Machine-learning estimates, not calculations

According to ML-estimated r2SCAN+rVV10, a P6/mmm LaZn5(10-10)/Cmcm BaPd(010) stack has an interface separation energy of 1.54 J m-2.